ML estimates for materials that may not exist (not calculations).

When hexagonal Ta2B2P (#187) is calculated with ML-DFT (PBEsol), the electrical resistivity at 300 K is 13.5 μΩ cm.